Output of a DFT surrogate (not calculations).

- CuNiSr2O6(110) [I4/m]: ML-r2SCAN meta-GGA vacuum work function 4.87 eV
- glassy Ga8Ge15Sb18Se59: ML-r2SCAN+rVV10 (remark: a learned potential made the glass) Young's modulus 21.7 GPa